formula & method & interface energy [J m-2] \\
\hline
RuSb/GaP(100) interface & ML-r²SCAN & 0.8 \\
Ti$_{3}$Pt$_{5}$/ZnSe(001) interface & ML-r²SCAN & 1.0 \\
RhAs/Si(111) interface & ML-r²SCAN & 0.0 \\
Co$_{2}$Si/InP(100) interface & ML-r²SCAN & 1.2 \\
PdAs$_{2}$/AlGaSb$_{2}$(001) interface & ML-r²SCAN & 0.5 \\
Er$_{3}$Si$_{5}$/6H-SiC(000$\bar{1}$) interface & ML-r²SCAN & 1.4 \\
Hf$_{4}$CuSi$_{4}$/GaN(000$\bar{1}$) interface & ML-r²SCAN & 0.2 \\
ScPd$_{3}$/InGaAs$_{2}$(001) interface & ML-r²SCAN & 0.4 \\
V/BAs(001) interface & ML-r²SCAN & 0.7 \\
Cr$_{3}$Si/InAlP$_{2}$(110) interface & ML-r²SCAN & 2.0 \\
ErAs/ZnO(10$\bar{1}$0) interface & ML-r²SCAN & -1.3 \\
NbPd$_{3}$/CdS(10$\bar{1}$0) interface & ML-r²SCAN & 0.8 \\
EuSi2 on AlSb(001) & ML-r²SCAN & 0.1 \\
W$_{5}$Si$_{3}$/Si(100) interface, with O segregation & ML-r²SCAN & 0.7 \\
Co2Si on Si(111) & ML-r²SCAN & 0.5 \\
MoP on SiGe(110) & ML-r²SCAN & 1.4 \\